Estimates, from a fitted model

We take the ML-estimated band gap of Rb1.5Cs0.5Sn2O3 to be 2.93 eV.
We take the ML-estimated band gap of NbAsCl2 to be 0.73 eV.
We take the ML-estimated band gap of Zn0.78Cd0.22O to be 2.70 eV.
We take the ML-estimated band gap of ZnW0.64Mo0.36O4 to be 3.02 eV.